Machine-learning estimates (not simulated directly):

With ML-r2SCAN, we obtain for K4CuSi2O7 (P-1) a shear modulus of 21.0 GPa.
Calculations on K on the O site in HfSn3O5 (#67) with ML-r2SCAN with HSE06 band edges (remark: further charges may be stable) yield a transition level above valence band (0/-1) of 1.26 eV.
With ML-r2SCAN+rVV10, we obtain for CuAu (101) in contact with potassium tantalate (110) (remark: this method failed a lab check) a work of separation of 0.71 J/m².
With ML-HSE06+SOC, we obtain for the indium arsenide–In0.6875Al0.0625Ga0.25As0.75Sb0.25 heterointerface grown on In0.8125Ga0.1875As(001) (remark: this method failed a lab check) an electron barrier from the first layer into the second of 0.20 eV.
With ML-r2SCAN, we obtain for MoY2Mg2 (#127) a plasma frequency of 2.85 eV.
Calculations on amorphous Hf69Y11Sc11Zr9 oxide with ML-r2SCAN+rVV10 (remark: a learned potential made the glass) yield a Young's modulus of 144 GPa.
With ML-r2SCAN+rVV10, we obtain for amorphous Mg77Fe23 oxide (remark: a learned potential made the glass) a formation energy of -2.66 eV/atom.
Calculations on Mg4Be2Al3C3N3 (P21) with ML-r2SCAN yield a hole mass of 0.97 m_e.
With ML-r2SCAN, we obtain for the (131) surface of HfZr5N5 (#8) a surface energy of 1.62 J/m².
With ML-r2SCAN, we obtain for MgPr5C2Br9 (#8) a shear modulus of 12.7 GPa.
With ML-r2SCAN+rVV10, we obtain for Sc3Nb2Bi3 (P63/mcm) a predicted band gap of 0.00 eV.
Calculations on monolayer WSSe (S side down) on In(001) with ML-r2SCAN+rVV10 yield a unrelaxed work of separation of 0.39 J/m².